Machine-learning estimates (not simulated directly)

[ML-r²SCAN] Mg8Pt2Ge [Immm]: ħω_p = 4.84 eV
[ML-r²SCAN+rVV10] O4 Pb2 Si1 [P4₂/mbc], neutral oxygen vacancy defect, O-rich growth conditions: energy of formation = 4.43 eV
[ML-r²SCAN+rVV10] lead tin sulfide PbSnS₂ [Pmc2₁]: hole effective mass mh* = 0.43 m0
[ML-r²SCAN+rVV10] amorphous Al58Ni21Ir21 oxide (remark: a learned potential made the glass): formation energy relative to the pure elements = -2.59 eV/atom
[ML-r²SCAN] Rh₂Si/6H-SiC(0001): interface energy E_int = 1.39 J m-2
[ML-r²SCAN] SrAg3Bi2 [C2/m]: shear modulus G = 14.3 GPa
[ML-r²SCAN] Ti2GeO4(CO3) [P-1]: electronic dielectric constant = 4.62
[ML-r²SCAN+rVV10] Ag(111)–1L-ZrNCl interface: unrelaxed work of adhesion = 0.42 J m-2
[ML-r²SCAN] Y₄Sc₁₀IrRh intermetallic [Fm3̄m]: E_form = -0.23 eV/atom
[ML-r²SCAN] lithium americium molybdenum oxide LiAm₆MoO₁₂ [Pm3̄m], (2 1 0) slab: workfunction = 3.27 eV
[ML-r²SCAN] PdZn3 [P63/mmc], Zn and Pd on each other's sites, charge: 0: swap energy ΔE_swap for two nearby atoms = 0.53 eV
[ML-r²SCAN+rVV10 with HSE06 band edges] NiAl(110)/ZnO(112̄0) (wurtzite type) stack: n-type SBH = -0.07 eV
[ML-r²SCAN] scandium zirconium nitride ScZr₃N₂ [P6₃/mmc], (101̄0) slab: r²SCAN ΔE_ads(H) = -1.37 eV
[ML-r²SCAN with HSE06's shift] a-P₄₉Si₃₉Ge₁₂ (remark: a learned potential made the glass; this method failed a lab check): predicted Tauc band gap = 1.37 eV
[ML-r²SCAN with HSE06's shift] amorphous Si62Mg30B8 oxynitride with 38% N (remark: a learned potential made the glass; this method failed a lab check): predicted Tauc band gap = 5.25 eV
[ML-r²SCAN] a-Y₂O₃-SiO₂ (molar ratio 75.4:24.6) (remark: a learned potential made the glass): DC dielectric constant = 16.7
[ML-r²SCAN+rVV10] Na(110)/C-terminated W₂C(110) (ζ-Fe2N type) stack (remark: this method failed a lab check): interface separation energy = 1.50 J m-2
[ML-r²SCAN+rVV10] a-Nb₂O₅-GeO₂ (molar ratio 58.7:41.3) (remark: a learned potential made the glass): Young's modulus = 60 GPa
[ML-r²SCAN] HfNi2As2 [I4/mmm], neutral Ni vacancy, Ni-rich: energy of formation = -0.21 eV
[ML-r²SCAN with HSE06 band edges] Cd1 Cu2 Ge1 Se4 [I4̄2m], copper vacancy defect, growth conditions most conducive to defect formation (remark: further charges may be stable): formation energy (EF = Eg/2) = 0.24 eV
[ML-r²SCAN+rVV10] radium bismuth oxide RaBi₂O₄ [C2/m]: hole effective mass mh* = 2.47 m0
[ML-r²SCAN and r²SCAN+rVV10] C10H11Br3N4NiO [P-1]: electronic dielectric constant = 3.32
[ML-r²SCAN+U] Mn2NbV3(IO4)6 [P1]: hole effective mass mh* = 12.9 m0
[ML-HSE] copper vanadium oxide CuV₃O₉ [P6̄c2]: electronic dielectric constant = 4.80
[ML-r²SCAN] Hf impurity in Ni at T = 900 K: segregation free energy at grain boundaries (ΔF_seg) = -0.87 eV
[ML-r²SCAN+rVV10 with HSE06 band edges] CdGeAs₂(101) [I4̄2d] deposited on TiS₂(0001) [P3̄m1]: valence band discontinuity ΔEv (positive if higher in CdGeAs₂) = 0.15 eV
[ML-HSE] barium oxide BaO₂ [C2/c], barium vacancy defect (remark: further charges may be stable): (+1/0) defect level above the top of the valence band = 0.44 eV
[ML-r²SCAN+rVV10] Ca5 Ga2 La2 Se5 Sn4 Te10 [P1̄] (remark: without LO-TO splitting): highest Γ-point phonon frequency = 240 1/cm
[ML-r²SCAN+rVV10] cesium mercury selenide Cs₂HgSe₂ [Pbam] (remark: without LO-TO splitting): highest Γ-point phonon frequency = 257 1/cm
[ML-r²SCAN+rVV10] Cs1 Cu3 O19 Te3 Tl6 Zn1 [R3]: E_form = -1.09 eV/atom
[ML-r²SCAN+rVV10 with HSE06 band edges] GaAs(110) [F4̄3m] with a Bi(011̄2) [R3̄m] overlayer (remark: this method failed a lab check): n-type SBH = 0.83 eV
[ML-r²SCAN] P4 Sc1 Si2 [P1], (2 1 3̄) slab: VBM depth below vacuum = 5.08 eV